The numbers that follow are not calculations or measurements: all are machine-learned estimates of what the specified method would give. Some random noise has been added.

The ML-HSE prediction for the binding energy (positive if they attract) (between neutral defects) of C on O's site next to interstitial Mo in tetragonal SrTiO3 (I4/mcm) is about 4.3 eV.
The ML-HSE result for the binding energy (positive if they attract) (between neutral defects) of a Pd atom occupying a Zn lattice site complexed with a Be atom occupying a Zn lattice site in zinc-blende ZnS is 0.84 eV.
Turning to the complex formed by substitutional Pd on the Ga site and substitutional Cr on the Ga site in gallium(III) antimonide, the ML-HSE E_b (energy cost of separating the pair) for neutral defects amounts to 0.4 eV.
We consider As on O's site next to Au on Si's site in HfSiO4 (I41/amd), for which the ML-HSE binding energy (positive if they attract) (between neutral defects) is 4.7 eV.
The E_b for neutral defects (> 0 is attractive) that ML-HSE assigns to the Mn_Sn–W_i center in rutile tin dioxide is about 4.85 eV.
The binding energy (positive if they attract) (between neutral defects) that ML-HSE assigns to a complex of a Ni-on-B substitution and a Zn-on-B substitution in c-BN is 0.81 eV.
In the ML-HSE description of a vacancy on the O sublattice complexed with Mg substituting for Si in zircon-type ZrSiO4, the association energy for neutral defects (positive if bound) is 6.41 eV.
According to ML-HSE, the association energy for neutral defects (energy released on pairing) for interstitial Mn next to interstitial Ru in 2H-MoS2 (P63/mmc) equals 1.33 eV.
